{"formula": "amorphous W47Si34P19 oxide", "xc": "ML-DFT (r2SCAN)", "remark": "a learned potential made the glass", "dielectric constant κ (static)": 6.76}
{"formula": "amorphous La-Ta-O (cation ratio La:Ta = 52:48)", "xc": "ML-DFT (r2SCAN)", "remark": "a learned potential made the glass", "dielectric constant κ (static)": 21.2}
{"formula": "amorphous As47Ge33Te9S11", "xc": "ML-DFT (r2SCAN)", "remark": "a learned potential made the glass", "dielectric constant κ (static)": 20.0}
{"formula": "amorphous Ni72Mo28 oxynitride with 19% N", "xc": "ML-DFT (r2SCAN)", "remark": "a learned potential made the glass", "dielectric constant κ (static)": 14.9}